Surrogate-model predictions for known or invented materials (not simulated directly)

K<sub>3</sub>DyAs<sub>2</sub>S<sub>8</sub> (No. 15), point defect Li<sub>i</sub> by an ML model of the study of a defect (r²SCAN+rVV10, against HSE06's band edges) (remark: further charges may be stable) -> E<sub>f</sub>(defect) at E<sub>F</sub> = (E<sub>V</sub> + E<sub>C</sub>)/2 for the most favorable chemical potentials 0.75 eV
Y<sub>2</sub>MgGeO<sub>6</sub> (No. 14), point defect Y<sub>i</sub>, in the growth that favours it most by ML-r²SCAN with HSE06 band edges (remark: further charges may be stable) -> formation energy with the Fermi level at midgap 6.77 eV
HgBe<sub>2</sub>Te<sub>3</sub> (No. 36), point defect H<sub>i</sub> by an ML model of the study of a defect (r²SCAN+rVV10, against HSE06's band edges) (remark: further charges may be stable) -> E<sub>f</sub>(defect) at E<sub>F</sub> = (E<sub>V</sub> + E<sub>C</sub>)/2 for the most favorable chemical potentials 1.65 eV
Mg2Al2Se3S2 (P-3m1), P on S's site by an ML model of the study of a defect (r²SCAN, against HSE06's band edges) (remark: further charges may be stable) -> E<sub>f</sub>(defect) at E<sub>F</sub> = (E<sub>V</sub> + E<sub>C</sub>)/2 for the most favorable chemical potentials 0.89 eV